Machine-learning estimates, not calculations

{"compound": "TiN", "space_group": "Fm-3m", "system": "P migration by the vacancy mechanism, rock-salt, on Ti's site, paired with a vacancy of Ti", "method": "estimated r2SCAN", "migration barrier [eV]": 3.44}
{"compound": "monoclinic HfO2", "space_group": "P21/c", "system": "Li on Hf's site next to Ta on Hf's site", "method": "ML-estimated HSE06", "remark": "shallow levels aren't counted", "(+2/+1) CTL above the VBM [eV]": 0.46}
{"compound": "α-quartz GeO₂", "space_group": "P3₁21", "system": "complex formed by an aluminum atom occupying a germanium lattice site and a lutetium atom occupying a germanium lattice site", "method": "estimated HSE06", "complex binding energy (> 0 is attractive) for Fermi level at the host's own trapped hole's level [eV]": 0.86}
{"compound": "diamond (C)", "system": "complex formed by nickel in an interstitial position and oxygen in an interstitial position", "method": "estimated HSE06", "complex binding energy (> 0 is attractive) for neutral pair from neutral constituents [eV]": 1.63}
{"compound": "ordered Hf₀.₅Zr₀.₅O₂", "space_group": "Pc", "system": "complex formed by a carbon atom occupying an oxygen lattice site and a sodium atom occupying a hafnium lattice site, chemically ordered alloy", "method": "estimated HSE06", "complex binding energy (> 0 is attractive) for neutral pair from neutral constituents [eV]": 7.49}
{"compound": "4H-SiC", "space_group": "P6₃mc", "system": "complex formed by a germanium atom occupying a silicon lattice site and a sulfur atom occupying a silicon lattice site", "method": "surrogate HSE06", "complex binding energy (> 0 is attractive) for Ge_{Si}[0] + S_{Si}[+1] → (Ge_{Si}–S_{Si})[+1] [eV]": 0.01}
{"compound": "WS2", "space_group": "P63/mmc", "system": "Hf migration by the interstitial mechanism, bulk 2H, charge +1", "method": "ML-predicted r2SCAN", "migration barrier [eV]": 1.58}
{"compound": "Ge", "system": "hafnium interstitial migration, 2+ charge state", "method": "ML-HSE06", "migration barrier [eV]": 1.59}
{"compound": "Si", "system": "complex formed by substitutional palladium and beryllium in an interstitial position", "method": "estimated HSE06", "complex binding energy (> 0 is attractive) for Pd_{Si}[0] + Beᵢ[+2] → (Pd_{Si}–Beᵢ)[+2] [eV]": 0.7}
{"compound": "alpha-Al₂O₃", "system": "complex formed by copper in an interstitial position and hydrogen in an interstitial position", "method": "ML-estimated HSE06", "complex binding energy (> 0 is attractive) for Cuᵢ[+3] + Hᵢ[+1] → (Cuᵢ–Hᵢ)[+4] [eV]": -0.96}
{"compound": "beta-Si3N4", "space_group": "P63/m", "system": "Ba on Si's site next to C on Si's site", "method": "ML-HSE06", "complex binding energy (> 0 is attractive) for EF at midgap [eV]": 1.65}
{"compound": "hexagonal La2O3", "space_group": "P-3m1", "system": "Hf on La's site next to P on O's site", "method": "ML-HSE06", "remark": "shallow levels aren't counted", "(+6/+4) CTL below the CBM [eV]": 3.25}
{"compound": "zinc-blende ZnS", "system": "ruthenium interstitial migration, 2+ charge state", "method": "estimated r2SCAN", "migration barrier [eV]": 1.25}
{"compound": "zinc-blende ZnSe", "space_group": "F-43m", "system": "As on Zn's site next to interstitial Cr", "method": "surrogate HSE06", "remark": "shallow levels aren't counted", "(0/−1) CTL above the VBM [eV]": 2.02}
{"compound": "GaN", "system": "complex formed by a gallium vacancy and vanadium in an interstitial position", "method": "estimated HSE06", "complex binding energy (> 0 is attractive) for V_{Ga}[−1] + vanadiumᵢ[+2] → (V_{Ga}–vanadiumᵢ)[+1] [eV]": 5.1}
{"compound": "zinc-blende GaAs", "space_group": "F-43m", "system": "As on Ga's site next to W on Ga's site", "method": "estimated HSE06", "complex binding energy (> 0 is attractive) for As_{Ga}[0] + W_{Ga}[−1] → (As_{Ga}–W_{Ga})[−1] [eV]": 0.4}